Machine-learning estimates, not calculations

Q: What does ML-r2SCAN+rVV10 give for I4/mcm Hf2Si(211) on R-3m Pt3Te4(0001)?
A: The work of separation is 1.7 J/m².

Q: What does ML-r2SCAN+rVV10 give for rhombohedral LaCuO3 (01-12) covered by hexagonal TiSe (10-10)?
A: The work of separation is 3.8 J/m².

Task: estimate the ML-r2SCAN+rVV10 result for tetragonal CuGaS2 (110) covered by monoclinic ZrS3 (001).
Answer: work of separation 0.3 J/m²

Q: What does ML-r2SCAN+rVV10 give for a Ca (001) coating on HfGeO4 (112) (remark: this method failed a lab check: a work of adhesion's change between two substrates)?
A: The work of separation is 2.7 J/m².

Q: What does ML-r2SCAN+rVV10 give for cubic ZrN (100) covered by cubic ScAl3 (100)?
A: The work of separation is 1.8 J/m².

Task: estimate the ML-r2SCAN+rVV10 result for an Ir (111) coating on SnO2 (101) (remark: this method failed a lab check: a work of adhesion's change between two substrates).
Answer: work of separation 2 J/m²

Q: What does ML-r2SCAN+rVV10 give for Fd-3m NdMg2(100) on Pm-3m YMg(100)?
A: The work of separation is 1.9 J/m².

Q: What does ML-r2SCAN+rVV10 give for fcc Cu (111) covered by orthorhombic NiSi (001)?
A: The work of separation is 3.1 J/m².

Task: estimate the ML-r2SCAN+rVV10 result for cubic MgAg (111) covered by cubic ScPd3 (110).
Answer: work of separation 3.3 J/m²

Task: estimate the ML-r2SCAN+rVV10 result for Sn(100) on Ti-ended Ti3AlC2(0001) (312 MAX structure) (remark: this method has passed no lab check, and failed one on pairs that react).
Answer: work of separation 3.3 J/m²

Task: estimate the ML-r2SCAN+rVV10 result for fcc Rh (110) covered by cubic YMg (110).
Answer: work of separation 4.4 J/m²

Q: What does ML-r2SCAN+rVV10 give for rhombohedral Ga2O3 (01-12) covered by orthorhombic MgSiN2 (010)?
A: The work of separation is 3.5 J/m².

Q: What does ML-r2SCAN+rVV10 give for cubic Ir (100) covered by L12 VRh3 (100)?
A: The work of separation is 7.5 J/m².

Q: What does ML-r2SCAN+rVV10 give for a Ta (110) coating on Si-terminated Mo5Si3 (110) (remark: this method has passed no lab check, and failed one on pairs that react)?
A: The work of separation is 4.5 J/m².

Task: estimate the ML-r2SCAN+rVV10 result for a Ce (001) coating on α-silicon nitride-type Si3N4 (10−10) (remark: this method failed its lab check).
Answer: work of separation 3.2 J/m²

Q: What does ML-r2SCAN+rVV10 give for tetragonal SnO2 (100) covered by perovskite Ti3AlN (110) (remark: this method failed a lab check: work of separation)?
A: The work of separation is 4.7 J/m².

Q: What does ML-r2SCAN+rVV10 give for face-centered cubic Ni (111) covered by orthorhombic NiGe (101)?
A: The work of separation is 3.8 J/m².

Q: What does ML-r2SCAN+rVV10 give for tetragonal TiGa3 (001) covered by tetragonal Ti5Te4 (110)?
A: The work of separation is 1.5 J/m².

Task: estimate the ML-r2SCAN+rVV10 result for tetragonal GeO2 (101) covered by cubic ScPt3 (110) (remark: this method failed a lab check: work of separation).
Answer: work of separation 2.4 J/m²

Task: estimate the ML-r2SCAN+rVV10 result for tetragonal Cu2ZnGeS4 (001) covered by cubic ThN (100) (remark: this method failed a lab check: work of separation).
Answer: work of separation 1.9 J/m²

Task: estimate the ML-r2SCAN+rVV10 result for cubic SnTe (110) covered by tetragonal FePt (101) (remark: this method failed a lab check: work of separation).
Answer: work of separation 1.5 J/m²

Q: What does ML-r2SCAN+rVV10 give for tetragonal SnO2 (100) covered by CsCl-type ThTe (100) (remark: this method failed a lab check: work of separation)?
A: The work of separation is 5.7 J/m².

Task: estimate the ML-r2SCAN+rVV10 result for a Cd (0001) coating on CaTiO3 (100) (remark: this method failed a lab check: a work of adhesion's change between two substrates).
Answer: work of separation 0.5 J/m²

Q: What does ML-r2SCAN+rVV10 give for tetragonal Mo2B (001) covered by cubic SrTl (110)?
A: The work of separation is 2.3 J/m².

Q: What does ML-r2SCAN+rVV10 give for rhombohedral KYS2 (0001) covered by cubic BaNbO3 (100) (remark: this method failed a lab check: work of separation)?
A: The work of separation is 0.5 J/m².

Q: What does ML-r2SCAN+rVV10 give for L21 Co2MnSn (110) covered by cubic YSb (100)?
A: The work of separation is 1.8 J/m².

Q: What does ML-r2SCAN+rVV10 give for cubic Rb2PtCl6 (111) covered by rhombohedral MgAl2Se4 (0001)?
A: The work of separation is 0.2 J/m².

Task: estimate the ML-r2SCAN+rVV10 result for Pnma Cr3C(001) on P63/mmc Cr2AlC(0001).
Answer: work of separation 6 J/m²

Task: estimate the ML-r2SCAN+rVV10 result for orthorhombic Ca2SiO4 (100) covered by tetragonal ZnP2 (001).
Answer: work of separation 1 J/m²

Task: estimate the ML-r2SCAN+rVV10 result for orthorhombic AlTaO4 (010) covered by half-Heusler YPtSb (110).
Answer: work of separation 1.2 J/m²

Task: estimate the ML-r2SCAN+rVV10 result for P-3m1 PtS2(0001) on Pnma Sr2Ge(100).
Answer: work of separation 1.1 J/m²

Task: estimate the ML-r2SCAN+rVV10 result for a Sr (111) coating on N-terminated Ta2N (0001) (remark: this method has passed no lab check, and failed one on pairs that react).
Answer: work of separation 2.3 J/m²